Estimates, from a fitted model

For each compound: ML-estimated elastic constant C44 [gigapascals]; ML-estimated volume per atom [Å³]; ML-estimated Debye temperature Θ_D [K]; ML-estimated bulk modulus [GPa]; ML-estimated heat of formation [eV per atom]
Al0.8Co6.32Mo0.264Ir0.616 = 136 11.8 420 190 -0.12
Li₃O₅Cl = 24.2 10.4 480 42 -1.33
BiTaS₄ = 16.2 23 200 42 -0.71
Na0.75Rb0.25 = 2.31 51 120 4.9 0.02
CsBaCl₃ = 7.1 36 170 21 -2.70
CsLiSeO₄ = 12.7 17.9 240 23 -1.67
Cs₂LaI₂Br₃ = 5.6 43 120 13 -2.07
Ba₃Pr₂Ge₃O₁₂ = 42.2 15.6 370 100 -2.94
Mg₀.₉₉Pt₀.₀₁O₂H₂ = 22.6 8.2 580 41 -1.91
HfO = 139 12.1 420 230 -2.80
Mn1.5Sn2.5 = 37.9 19.8 260 60 -0.08
In₃Ge₂PO₁₁ = 47.6 12.4 420 130 -2.09
SbAlCu₂ = 53 16.3 270 90 -0.13
Zn0.6Mg0.4O (P63mc) = 44.8 11.8 490 130 -2.32
Ta₀.₂₂W₀.₇₈ = 133 16.2 350 290 -0.09
GaSe0.1Te0.9 = 14.1 29 180 33 -0.56
Pb₀.₁₃O₀.₈₇ = 12.1 14.8 210 21 -0.13
GePt₃ = 67 14.8 240 230 -0.40
Ce₀.₈₅La₀.₁₅O₂ = 59 13.6 440 190 -3.78
W₃O₂ = 97 12.3 330 300 -0.76
AgBiCs₂F₆ (Fm3̄m, #225) = 13.3 20 200 44 -2.38
V₈Bi = 59 14.7 360 150 -0.06
Pd₀.₇Mn₀.₃ = 87 15.0 300 150 -0.33
ErSi1.07Ge0.6 = 56 19.5 330 90 -0.69
Ta₃Sb₇ = 76 23 300 110 -0.23